# Approximate values from a learned model (not simulated directly)

We ran ML-r2SCAN on Al9Zn3Pd7 in Pmmn and found that its K0 is 137 GPa.

We ran ML-r2SCAN+U on MnGaMoO6 in P42nm and found that its K0 is 238 GPa.

We ran ML-r2SCAN on Bi5Hg2 in Ibam and found that its K0 is 38 GPa.

When CaPbCu2SnTe4 in F222 is calculated with ML-r2SCAN+rVV10, the K0 is 45 GPa.

We ran ML-r2SCAN+U on Li2Ni3F8 in P2/m and found that its K0 is 70 GPa.

We ran ML-r2SCAN on SrMg11Cu in C2/m and found that its K0 is 38 GPa.

When BaAl16Zn3Cu12 in P2 is calculated with ML-r2SCAN, the K0 is 105 GPa.

We ran ML-r2SCAN+rVV10 on K2TiTeSe2 in Cmcm and found that its K0 is 26 GPa.

When CaNiAl2 in R32 is calculated with ML-r2SCAN, the K0 is 69 GPa.

When CuMn2(PO4)2 in P21/c is calculated with ML-r2SCAN+U, the K0 is 85 GPa.

We ran ML-r2SCAN+rVV10 on FrAt in Pm-3m and found that its K0 is 13 GPa.

We ran ML-PBEsol on ZrV3 in R3m and found that its K0 is 150 GPa.